Ba3PO2N2H (space group C2/c, monoclinic) by ML-r2SCAN → electron effective mass 1.18 mₑ